Estimates for ideal, clean interfaces

Task: estimate the surrogate r²SCAN+rVV10 result for Pnma NiGe(101) on P63/mmc Be(0001).
Answer: ideal work of separation 3.05 J/m2

Q: What does surrogate r²SCAN+rVV10 give for tetragonal CuAlSe2(110) with a cubic Rb2Se(110) overlayer?
A: The ideal work of separation is 0.84 J/m2.

Q: What does surrogate r²SCAN+rVV10 give for cubic BaZrO3(110) with an orthorhombic Ir2Si(010) overlayer (remark: this method failed a lab check: work of separation)?
A: The ideal work of separation is 1.56 J/m2.

Q: What does surrogate r²SCAN+rVV10 give for L12 VRh3(110) with a cubic ZrRh3(100) overlayer?
A: The ideal work of separation is 5.3 J/m2.